Approximate values: calculated results with some random noise added.

Method: approximate HSE06; property: pair binding energy (neutral defects, energy cost of separating the pair); structure: B on C's site next to Si on C's site in C (Fd-3m); value: about 0.66 eV.
Going by approximate HSE06, the charge-state transition level (+2/+1) under the CBM for As on N's site next to Fe on Ga's site in wurtzite GaN (P63mc) should be about 2.95 eV.
Our approximate HSE06+SOC estimate of the band offset VBM(first layer) − VBM(second layer) for the junction between In0.9375Ga0.0625As0.75P0.25 and In0.375Al0.625As0.9375P0.0625, coherently strained to (110)-oriented InP is about 0.0 eV.
The approximate r2SCAN number for the grain boundary segregation energy for the lowest-energy site of Y in Ir at 450 K is -1.9 eV.
Approximate r2SCAN upper bound on the migration barrier in the (0 0 1) plane for Ti migration by the vacancy mechanism in Ga2O3 (C2/m, β-phase, on Ga's site, paired with a vacancy of Ga, charge -2): 3.1 eV.
If you need the band offset CBM(top layer) − CBM(bottom layer) for MoS2 on WS2, approximate r2SCAN+rVV10 with HSE06 band edges gives -0.3 eV.
For reference, the approximate r2SCAN+rVV10 with HSE06 band edges band offset CBM(top layer) − CBM(bottom layer) for the BiClTe/WSi2N4 vdW heterojunction is -1.6 eV.
Turning to Si0.59375Ge0.40625/Si on Si0.5Ge0.5(001), the approximate HSE06+SOC band offset CBM(second layer) − CBM(first layer) amounts to -0.30 eV.
Note that the approximate r2SCAN with hybrid band edges valence band offset (barrier for holes) for amorphous B0.6Ga0.4O1.5 on GaP (remark: a learned potential made the glass; this method failed its lab check) is 3.18 eV.
We report the approximate HSE06 charge-state transition level (+2/+1) referenced to the VBM for a defect pair of N at the C position and N at the C position in 4H-SiC (remark: N_C–N_C(+1) may not be converged) as 2.60 eV.
